Estimated by a model fitted to DFT

ML-r2SCAN+rVV10 gives hexagonal Co(10-10) on rhombohedral BaSiF6(11-20) (remark: this method failed a lab check: work of separation) an interfacial work of separation of 0.38 J m-2.